Surrogate-model predictions for possibly hypothetical materials (not first-principles results):

[ML-DFT (r2SCAN)] crystalline Nb₃Ir deposited on HfO₂ (remark: a learned potential made the glass; this method failed a lab check): effective metal work function = 3.9 eV
[ML-DFT (r2SCAN)] Ga on amorphous HfO2 (remark: a learned potential made the glass; this method failed a lab check): effective metal work function = 3.9 eV
[ML-DFT (r2SCAN)] largely disordered NbPt deposited on HfO₂, with 2 interfacial O atoms per nm² (remark: a learned potential made the glass; this method failed a lab check): effective metal work function = 4.2 eV
[ML-DFT (r2SCAN)] Pd₃Ga deposited on HfSiO₄ (remark: a learned potential made the glass; this method failed a lab check): effective metal work function = 4.8 eV
[ML-DFT (r2SCAN)] crystalline Ti₃NbN₄ deposited on HfSiO₄ (remark: a learned potential made the glass; this method failed a lab check): effective metal work function = 4.0 eV
[ML-DFT (r2SCAN)] ZrTi on amorphous HfO2 with 4.5 O/nm² between them (remark: a learned potential made the glass; this method failed a lab check): effective metal work function = 3.6 eV
[ML-DFT (r2SCAN)] largely disordered CdTi deposited on Al₂O₃ (remark: a learned potential made the glass; this method failed a lab check): effective metal work function = 3.7 eV
[ML-DFT (r2SCAN)] In₃Ti deposited on ZrO₂, with 4.5 interfacial O atoms per nm² (remark: a learned potential made the glass; this method failed a lab check): effective metal work function = 4.1 eV
[ML-DFT (r2SCAN)] Ti₃Al deposited on Al₂O₃ (remark: a learned potential made the glass; this method failed a lab check): effective metal work function = 3.7 eV
[ML-DFT (r2SCAN)] CaIr deposited on Al₂O₃ (remark: a learned potential made the glass; this method failed a lab check): effective metal work function = 3.3 eV
[ML-DFT (r2SCAN)] crystalline W₃Rh deposited on HfO₂ (remark: a learned potential made the glass; this method failed a lab check): effective metal work function = 4.2 eV
[ML-DFT (r2SCAN)] crystalline Tc₃ZrN₄ deposited on Al₂O₃ (remark: a learned potential made the glass; this method failed a lab check): effective metal work function = 3.7 eV
[ML-DFT (r2SCAN)] IrTi deposited on HfO₂ (remark: a learned potential made the glass; this method failed a lab check): effective metal work function = 3.9 eV
[ML-DFT (r2SCAN)] Mg₃Mo deposited on HfO₂ (remark: a learned potential made the glass; this method failed a lab check): effective metal work function = 3.3 eV
[ML-DFT (r2SCAN)] CoGa deposited on Al₂O₃ (remark: a learned potential made the glass; this method failed a lab check): effective metal work function = 4.0 eV
[ML-DFT (r2SCAN)] Al₃Ir deposited on HfSiO₄ (remark: a learned potential made the glass; this method failed a lab check): effective metal work function = 4.0 eV
[ML-DFT (r2SCAN)] BeSb deposited on HfO₂ (remark: a learned potential made the glass; this method failed a lab check): effective metal work function = 3.7 eV
[ML-DFT (r2SCAN)] largely disordered Ag3Nb on amorphous Al2O3 with 4.5 O/nm² between them (remark: a learned potential made the glass; this method failed a lab check): effective metal work function = 4.8 eV
[ML-DFT (r2SCAN)] crystalline Ti₃AlC₄ deposited on Al₂O₃, with 7 interfacial O atoms per nm² (remark: a learned potential made the glass; this method failed a lab check): effective metal work function = 4.4 eV
[ML-DFT (r2SCAN)] Fe deposited on HfO₂ (remark: a learned potential made the glass; this method failed a lab check): effective metal work function = 4.2 eV
[ML-DFT (r2SCAN)] largely disordered SiV deposited on HfO₂ (remark: a learned potential made the glass; this method failed a lab check): effective metal work function = 4.0 eV
[ML-DFT (r2SCAN)] crystalline Cu deposited on HfSiO₄ (remark: a learned potential made the glass; this method failed a lab check): effective metal work function = 4.5 eV
[ML-DFT (r2SCAN)] crystalline Mo₃TaN₄ deposited on ZrO₂ (remark: a learned potential made the glass; this method failed a lab check): effective metal work function = 3.8 eV
[ML-DFT (r2SCAN)] crystalline W₃Cr deposited on ZrO₂, with 7 interfacial O atoms per nm² (remark: a learned potential made the glass; this method failed a lab check): effective metal work function = 4.3 eV
[ML-DFT (r2SCAN)] crystalline RuW deposited on SiO₂ (remark: a learned potential made the glass; this method failed a lab check): effective metal work function = 4.4 eV
[ML-DFT (r2SCAN)] In3Cu on amorphous SiO2 (remark: a learned potential made the glass; this method failed a lab check): effective metal work function = 4.0 eV
[ML-DFT (r2SCAN)] W3Ca on amorphous HfO2 with 4.5 O/nm² between them (remark: a learned potential made the glass; this method failed a lab check): effective metal work function = 3.4 eV
[ML-DFT (r2SCAN)] Pd₃Cu deposited on SiO₂ (remark: a learned potential made the glass; this method failed a lab check): effective metal work function = 4.7 eV
[ML-DFT (r2SCAN)] crystalline Ni₃Mo deposited on Al₂O₃ (remark: a learned potential made the glass; this method failed a lab check): effective metal work function = 4.6 eV
[ML-DFT (r2SCAN)] Sr₃Ru deposited on Al₂O₃ (remark: a learned potential made the glass; this method failed a lab check): effective metal work function = 3.2 eV
[ML-DFT (r2SCAN)] crystalline NiW deposited on HfO₂, with 4.5 interfacial O atoms per nm² (remark: a learned potential made the glass; this method failed a lab check): effective metal work function = 4.6 eV
[ML-DFT (r2SCAN)] crystalline Mo₃Ru deposited on Al₂O₃ (remark: a learned potential made the glass; this method failed a lab check): effective metal work function = 4.4 eV